Learned estimates of DFT results for real and hypothetical materials

When mercuric iodide (P-3m1) is calculated with ML-r2SCAN+U+rVV10, the estimated electronic band gap is 1.67 eV.
We ran ML-r2SCAN+U on NiMg14CuO16 (P4/mmm) (remark: without LO-TO splitting) and found that its highest phonon wavenumber at q = 0 (without LO–TO splitting) is 623 cm^-1.
We ran ML-DFT-r2SCAN on Al16Y3LaSb20 (I-4) and found that its optical dielectric constant calculated with r2SCAN is 12.3.
When a neutral v_{Sc} center in Sc6Ni2Ge3Pt (P63/mcm) (in the scandium-rich limit) is calculated with ML-DFT-r2SCAN, the E_f is 2.25 eV.